These calculated values have been blurred a little, so none is exact

formula; symmetry; case; functional; result
GaN; -; S-Al pair (S_N–Al_Ga); approximate HSE; pairing energy for Al_Ga^{0} + S_N^{+} ⇌ (Al_Ga–S_N)^{+} (> 0 is attractive) -0.13 eV
beta-Ga2O3; C2/m; F on O's site next to Mg on Ga's site; approximate HSE; pairing energy for F_O^{+} + Mg_Ga^{-} ⇌ (F_O–Mg_Ga)^{0} (> 0 is attractive) 0.98 eV